{"formula": "Mg2ZnO3", "sg": "Cmc21", "case": "O-site vacancy", "xc": "ML-r2SCAN with HSE06 band edges", "remark": "further charges may be stable", "E(0/+) - E_VBM [eV]": 2.41}
{"formula": "Re2O7 (dirhenium heptoxide)", "sg": "P-1", "case": "Cl atom occupying an O lattice site", "xc": "ML-r2SCAN with HSE06 band edges", "remark": "further charges may be stable", "E(0/+) - E_VBM [eV]": 2.74}
{"formula": "CaIn2O4", "sg": "Fd-3m", "case": "Sn on In's site", "xc": "ML-r2SCAN with HSE06 band edges", "remark": "further charges may be stable", "E(0/+) - E_VBM [eV]": 3.53}
{"formula": "Ge(SO3)2", "sg": "P21/c", "case": "F atom occupying an O lattice site", "xc": "ML-DD-RSH-CAM", "remark": "further charges may be stable", "E(0/+) - E_VBM [eV]": 3.66}
{"formula": "YbIn2S4", "sg": "Cccm", "case": "S self-interstitial", "xc": "ML-hybrid DFT (HSE06)", "remark": "further charges may be stable", "E(0/+) - E_VBM [eV]": 0.40}
{"formula": "Bi2Sc4Te9", "sg": "P-3c1", "case": "Te on Bi's site", "xc": "ML-r2SCAN with HSE06 band edges", "remark": "further charges may be stable", "E(0/+) - E_VBM [eV]": 0.37}
{"formula": "Cd2SiGeN4", "sg": "R-3m", "case": "Si-site vacancy", "xc": "ML-hybrid DFT (HSE06)", "remark": "further charges may be stable", "E(0/+) - E_VBM [eV]": 1.19}
{"formula": "LiUPaO6", "sg": "P21", "case": "U-site vacancy", "xc": "ML-hybrid DFT (HSE06)", "remark": "further charges may be stable", "E(0/+) - E_VBM [eV]": 1.33}
{"formula": "CaGeO3 (calcium metagermanate)", "sg": "R-3", "case": "Eu atom occupying a Ca lattice site", "xc": "ML-hybrid DFT (HSE06)", "remark": "further charges may be stable", "E(0/+) - E_VBM [eV]": 3.42}
{"formula": "BaMgF4 (barium magnesium fluoride)", "sg": "Cmc21", "case": "Gd atom occupying a Mg lattice site", "xc": "ML-r2SCAN with HSE06 band edges", "remark": "further charges may be stable; 4f levels left out", "E(0/+) - E_VBM [eV]": 8.42}
{"formula": "Mg3Al2CuO12", "sg": "P21212", "case": "Mg self-interstitial", "xc": "ML-r2SCAN with HSE06 band edges", "remark": "further charges may be stable", "E(0/+) - E_VBM [eV]": 1.87}
{"formula": "ZrMo2O8 (zirconium molybdate)", "sg": "C2/m", "case": "Nb atom occupying a Zr lattice site", "xc": "ML-hybrid DFT (HSE06)", "remark": "further charges may be stable", "E(0/+) - E_VBM [eV]": 3.49}
{"formula": "Zn2GeSiAs4", "sg": "I-4", "case": "Ge-on-Zn antisite", "xc": "ML-hybrid DFT (HSE06)", "remark": "further charges may be stable", "E(0/+) - E_VBM [eV]": 1.13}
{"formula": "KYS2", "sg": "R-3m", "case": "interstitial K", "xc": "ML-r2SCAN+rVV10 with HSE06 band edges", "remark": "further charges may be stable", "E(0/+) - E_VBM [eV]": 3.21}
{"formula": "SrZnTe2", "sg": "P-4m2", "case": "Te-on-Zn antisite", "xc": "ML-r2SCAN+rVV10 with HSE06 band edges", "remark": "further charges may be stable", "E(0/+) - E_VBM [eV]": 0.36}
{"formula": "Cu2ZnSiTe2S2", "sg": "C2", "case": "In atom occupying a Zn lattice site", "xc": "ML-r2SCAN with HSE06 band edges", "remark": "further charges may be stable", "E(0/+) - E_VBM [eV]": 1.18}
{"formula": "CdIn4As4S", "sg": "R3m", "case": "Mg atom occupying an In lattice site", "xc": "ML-DD-RSH-CAM", "remark": "further charges may be stable", "E(0/+) - E_VBM [eV]": 0.01}
{"formula": "InB2As3", "sg": "Cc", "case": "interstitial B", "xc": "ML-r2SCAN with HSE06 band edges", "remark": "further charges may be stable", "E(0/+) - E_VBM [eV]": 0.52}
{"formula": "CdSbAt", "sg": "P21/m", "case": "H interstitial", "xc": "ML-r2SCAN+rVV10 with HSE06 band edges", "remark": "further charges may be stable", "E(0/+) - E_VBM [eV]": 0.56}
{"formula": "Mg4ZrN4", "sg": "P-1", "case": "O on N's site", "xc": "ML-r2SCAN with HSE06 band edges", "remark": "further charges may be stable", "E(0/+) - E_VBM [eV]": 2.35}
{"formula": "ErMoO4F", "sg": "P21/c", "case": "Re atom occupying a Mo lattice site", "xc": "ML-hybrid DFT (HSE06)", "remark": "further charges may be stable; 4f levels left out", "E(0/+) - E_VBM [eV]": 3.54}
{"formula": "Sc2GaAlTe6", "sg": "Pmn21", "case": "Al-on-Te antisite", "xc": "ML-r2SCAN with HSE06 band edges", "remark": "further charges may be stable", "E(0/+) - E_VBM [eV]": 0.85}
{"formula": "AgInSe2 (silver indium diselenide)", "sg": "I-42d", "case": "H interstitial", "xc": "ML-r2SCAN+rVV10 with HSE06 band edges", "remark": "further charges may be stable", "E(0/+) - E_VBM [eV]": 0.91}
{"formula": "SrAu2O4", "sg": "I41/a", "case": "Li atom occupying a Sr lattice site", "xc": "ML-hybrid DFT (HSE06)", "remark": "further charges may be stable", "E(0/+) - E_VBM [eV]": 0.06}